Estimated by a model fitted to DFT

{"compound": "α-quartz SiO2", "space_group": "P3221", "system": "Ba on Si's site next to interstitial Cu", "method": "estimated hybrid DFT (HSE06)", "remark": "shallow levels aren't counted", "(0/+1) CTL above the VBM [eV]": 2.41}
{"compound": "rutile titanium dioxide", "system": "Re_i migration, charge state +4", "method": "surrogate hybrid DFT (HSE06)", "migration barrier [eV]": 1.96}
{"compound": "HfZrO4", "space_group": "Pc", "system": "Ga on Zr's site next to Si on Zr's site, an ordered alloy", "method": "ML-predicted hybrid DFT (HSE06)", "E_b (positive = bound) for Ga_Zr^-1 + Si_Zr^-2 -> (Ga_Zr–Si_Zr)^-3 [eV]": 0.21}
{"compound": "Si (silicon)", "system": "Ta_i migration, charge state -1", "method": "surrogate DFT (r2SCAN)", "migration barrier [eV]": 2.27}
{"compound": "rutile GeO2", "space_group": "P42/mnm", "system": "Cd on Ge's site next to P on O's site", "method": "ML-estimated hybrid DFT (HSE06)", "E_b (positive = bound) for Cd_Ge^-2 + P_O^+1 -> (Cd_Ge–P_O)^-1 [eV]": 1.26}
{"compound": "3C-SiC", "space_group": "F-43m", "system": "Sb on C's site next to interstitial H", "method": "ML-hybrid DFT (HSE06)", "E_b (positive = bound) for Sb_C^+1 + H_i^-1 -> (Sb_C–H_i)^0 [eV]": 0.85}
{"compound": "β-gallium oxide", "space_group": "C2/m", "system": "complex formed by Zn on the Ga site and Ni in an interstitial position", "method": "ML-hybrid DFT (HSE06)", "E_b (positive = bound) for Fermi energy at the conduction band edge [eV]": 0.39}
{"compound": "o-hafnium oxide", "space_group": "Pca2_1", "system": "complex formed by Mg on the Hf site and Be in an interstitial position", "method": "ML-hybrid DFT (HSE06)", "E_b (positive = bound) for Mg_Hf^-2 + Be_i^+2 -> (Mg_Hf–Be_i)^0 [eV]": 1.6}